Surrogate-model predictions

[ML-r²SCAN+rVV10] Pd(111)/Ba2TiSi2O8(100) interface (remark: this method failed a lab check: work of separation): work of separation W_sep = 0.9 J m⁻²
[ML-r²SCAN+rVV10] P63/mcm Ti5Si3(10-10) on P42/nmc ZrO2(100) (remark: this method failed a lab check: work of separation): work of separation W_sep = 2.9 J m⁻²
[ML-r²SCAN+rVV10] MoP(10-11)/Ta2Ni(110) interface: work of separation W_sep = 5 J m⁻²
[ML-r²SCAN+rVV10] Pnnm PtGe2(010) on Pnma Ni2Ge(101): work of separation W_sep = 2.5 J m⁻²
[ML-r²SCAN+rVV10] TbHg(110)/ScNbO4(010) interface (remark: this method failed a lab check: work of separation): work of separation W_sep = 1.6 J m⁻²
[ML-r²SCAN+rVV10] R-3m Sr2NI(10-11) on Pnma Sb2S3(101): work of separation W_sep = 0.5 J m⁻²
[ML-r²SCAN+rVV10] Y(0001)/YSi(010) (CrB structure) (remark: this method has passed no lab check, and failed one on pairs that react): work of separation W_sep = 1.9 J m⁻²
[ML-r²SCAN+rVV10] P6/mmm YSi2(10-10) on R-3m TlErS2(0001) (remark: this method failed a lab check: work of separation): work of separation W_sep = 0.3 J m⁻²
[ML-r²SCAN+rVV10] Sb(0001)/rhombohedral MoS2(0001) interface (remark: this method failed a lab check: work of separation): work of separation W_sep = 0.3 J m⁻²
[ML-r²SCAN+rVV10] TmIn3(110)/ZrSiS(001) interface: work of separation W_sep = 1.1 J m⁻²
[ML-r²SCAN+rVV10] NdOBr(001)/KCl(100) interface: work of separation W_sep = 0.2 J m⁻²
[ML-r²SCAN+rVV10] Ti3Se4(10-10)/NaCl(110) interface (remark: this method failed a lab check: work of separation): work of separation W_sep = 0.6 J m⁻²